Estimates, from a fitted model

For each compound: ML-estimated band gap energy [eV]; ML-estimated formation enthalpy [eV/atom]; ML-estimated thermal conductivity [W/(cm K)]; ML-estimated Debye characteristic temperature [K]
Sc0.03Al0.97N = 6.00, -1.6, 0.345, 926
MnP2TeO7 (space group P-1) = 3.86, -2.1, 0.0209, 373
LaO2 = 4.47, -3.3, 0.060, 412
Ca3LaNb3O12 = 4.27, -3.3, 0.0130, 473
ClBr = 2.50, -0.12, 0.0124, 128
Ta2Pt2O7 (space group Fd-3m) = 1.66, -2.0, 0.066, 393
HoAg2Bi3Te7 = 0.23, -0.41, 0.0054, 160
Lu(SbS2)3 = 1.35, -0.76, 0.0094, 222